Calculated results with some random noise added

Within approximate HSE06, the nearest-neighbour pair of P at a site normally held by Si and a vacant O site in zircon (ZrSiO4) is found to have a fixed-charge binding energy (q = +1) of 0.92 eV.

Within approximate HSE06, an interstitial F atom and Nb at a site normally held by Zr side by side in m-ZrO2 (remark: Nb_Zr–F_i(+2) can rearrange into a lower defect; Nb_Zr–F_i(+2) is lower with its parts further apart; Nb_Zr–F_i can rearrange into a lower defect; the host may rearrange around Nb_Zr–F_i(+2); F_i(+1) can rearrange into a lower defect; F_i can rearrange into a lower defect) is found to have a binding energy (attraction positive) for Nb_Zr(+1) + F_i(+1) → Nb_Zr–F_i(+2) of 0.11 eV.

Within approximate HSE06, a single H interstitial immediately neighbouring the N interstitial in wurtzite AlN is found to have an association energy for H_i(+1) + N_i(+1) → H_i–N_i(+2) of -0.57 eV.

Within approximate HSE06, nitrogen at an oxygen site paired with a missing oxygen atom in Hf0.5Zr0.5O2 in hafnia's polar orthorhombic form, with Hf and Zr in alternate (001) planes (remark: a level of N_O–v_O may be missing) is found to have a binding energy (positive if they attract) (between neutral defects) of 2.28 eV.

The first-neighbour pair formed by one H atom in an interstitial position and Zn occupying one Ga site in wurtzite GaN [P63mc] was studied in approximate HSE06, where its binding energy (positive if they attract) (Zn_Ga(-1) + H_i(+1) → Zn_Ga–H_i(0)) equals 1.3 eV.

The Se-on-Si substitution and the Al-on-Si substitution on neighbouring sites in diamond cubic Si [Fd-3m] was studied in approximate HSE06, where its binding energy at E_F = the conduction band's bottom equals 0.95 eV.

Mg occupying one Si site directly beside one Ge atom in place of a host Si atom in beta-Si3N4 was studied in approximate HSE06, where its binding energy (positive if they attract) (Ge_Si(0) + Mg_Si(-1) → Ge_Si–Mg_Si(-1)) equals -0.09 eV.

Within approximate HSE06, a H interstitial next to an extra, interstitial H atom in tetragonal SnO is found to have a binding energy (positive if they attract) (H_i(+1) + H_i(+1) → H_i–H_i(+2)) of 0.07 eV.